Estimated by a model fitted to DFT

| Compound | Space group | System | Theory | Result |
|---|---|---|---|---|
| SiC | P63mc | Ru in interstitial configuration, q = +4, 4H | ML-estimated r2SCAN | kinetic barrier to long-range diffusion 2.87 eV |
| rhombohedral YOF | - | Zr interstitial in charge state +4 | estimated r2SCAN | migration barrier 2.12 eV |
| CaF2 | Fm-3m | interstitial N with charge +3, fluorite-type | ML-predicted r2SCAN | rate-limiting migration barrier 1.01 eV |
| zinc-blende AlAs | - | interstitial O atoms with charge 0 | ML-estimated r2SCAN | kinetic barrier to long-range diffusion 2.1 eV |
| La2O3 | - | Ag_int^0, hexagonal | estimated r2SCAN | diffusion barrier 0.54 eV |
| Cu | - | vacancy-assisted B on Cu sites (with V_Cu), fcc | estimated r2SCAN | diffusion barrier 0.87 eV |
| rhombohedral LaAlO3 | - | -1 state of Sb interstitial | surrogate r2SCAN | activation energy for migration 0.88 eV |
| GeO2 | P42/mnm | migration of interstitial C, rutile, charge +4 | ML-estimated r2SCAN | migration barrier 1.32 eV |
| zinc-blende GaP | - | mobile interstitial Si with charge 0 | ML-estimated r2SCAN | diffusion barrier 0.8 eV |
| bixbyite O₃Y₂ | Ia3̄ | interstitial vanadium diffusion, q=+1 | ML-estimated HSE06 hybrid DFT | migration barrier 1.62 eV |
| HfO2 | P21/c | +1 state of the In interstitial, monoclinic | ML-r2SCAN | kinetic barrier to long-range diffusion 2.37 eV |
| ZrO2 | P21/c | vanadium migration by the interstitial mechanism, monoclinic, charge +1 | ML-DFT (r2SCAN) | migration barrier 2.55 eV |
| ZnO | - | +3 state of In on interstitial sites, wurtzite | surrogate r2SCAN | kinetic barrier to long-range diffusion 1.16 eV |
| θ-Al2O3 | - | interstitial Pd atoms carrying total charge +1 | estimated r2SCAN | rate-limiting migration barrier 0.36 eV |
| zinc-blende ZnSe | - | mobile interstitial As in the 0 charge state | ML-estimated r2SCAN | activation energy for migration 0.52 eV |
| SiO2 | - | Cd(i), q = +2, α-quartz | ML-r2SCAN | kinetic barrier to long-range diffusion 0.12 eV |
| wurtzite AlN | - | Si_int, q = +2 | surrogate r2SCAN | activation energy for migration 1.12 eV |
| GaN | - | Ta interstitial, q = +4, wurtzite | ML-predicted HSE06 | migration enthalpy 1.68 eV |
| Ge | - | interstitially diffusing P in the +3 charge state, diamond-cubic | ML-r2SCAN | energy barrier for diffusion (excluding formation) 1.05 eV |
| Nb | Im-3m | Ge migration by the vacancy mechanism, bcc, on Nb's site, paired with a vacancy of Nb | surrogate r2SCAN | migration barrier 1 eV |
| fcc Pt | - | Cr_Pt–V_Pt pair | ML-r2SCAN | diffusion barrier 1.21 eV |
| WSe2 | - | Cu on interstitial sites in charge state +1, bulk 2H | ML-estimated r2SCAN | migration barrier 0.63 eV |
| silicon | - | Cu interstitial, q = -1 | ML-estimated HSE06 | hopping barrier for long-range diffusion 0.57 eV |
| NiSi | Pnma | Sc migration by the vacancy mechanism, orthorhombic, on Si's site, paired with a vacancy of Si | surrogate r2SCAN | migration barrier 1.89 eV |